ML estimates for materials that may not exist

ML-r2SCAN with HSE06 band edges run on CaNa14NiO9 in P-3, Cl_O (remark: further charges may be stable) finished: donor level (+1/0) above E_v = 2.68 eV
ML-DD-RSH-CAM run on SrHf4(PO4)6 in R-3, Hf on Sr's site (remark: further charges may be stable) finished: donor level (+1/0) above E_v = 6.31 eV
ML-HSE run on brownmillerite Ba2In2O5, Y_Ba (remark: further charges may be stable) finished: donor level (+1/0) above E_v = 2.17 eV
ML-HSE run on BaPdTeO6 in P312, Er on Ba's site (remark: further charges may be stable; 4f levels left out) finished: donor level (+1/0) above E_v = 2.21 eV
ML-DD-RSH-CAM run on Al3GaN4 in Cm, Pt_Al (remark: further charges may be stable) finished: donor level (+1/0) above E_v = 2.25 eV
ML-r2SCAN+rVV10 with HSE06 band edges run on Mg2SeTe in I-42d, Al_Mg (remark: further charges may be stable) finished: donor level (+1/0) above E_v = 2.93 eV
ML-HSE run on KO3P in P21/c, Pd_i (remark: further charges may be stable) finished: donor level (+1/0) above E_v = 3.22 eV
ML-r2SCAN+rVV10 with HSE06 band edges run on Mg2P2Se6 in R-3, F_Se (remark: further charges may be stable) finished: donor level (+1/0) above E_v = 0.63 eV
ML-DD-RSH-CAM run on AgK2NbS4 in Fddd, Ag_Nb (remark: further charges may be stable) finished: donor level (+1/0) above E_v = 0.76 eV
ML-HSE run on BiO4V in I41/amd, Vac_O (remark: further charges may be stable) finished: donor level (+1/0) above E_v = 3.37 eV
ML-HSE run on CSi in P63mc, H_i (remark: further charges may be stable) finished: donor level (+1/0) above E_v = 2.06 eV
ML-r2SCAN with HSE06 band edges run on Cu2GeMgSe4 in Pmn21, Ge_Cu (remark: further charges may be stable) finished: donor level (+1/0) above E_v = 1.20 eV
ML-r2SCAN with HSE06 band edges run on NiO12Zn3Zr4 in P-1, Nb_Zr (remark: further charges may be stable) finished: donor level (+1/0) above E_v = 3.54 eV
ML-r2SCAN with HSE06 band edges run on GeIn2S4 in Pnma, N_S (remark: further charges may be stable) finished: donor level (+1/0) above E_v = 0.30 eV
ML-HSE run on Al3Ba2In4S17Sc3 in C222, Sc_Ba (remark: further charges may be stable) finished: donor level (+1/0) above E_v = 2.35 eV
ML-HSE run on BrCrLaO4 in C2/m, O_i (remark: further charges may be stable) finished: donor level (+1/0) above E_v = 0.50 eV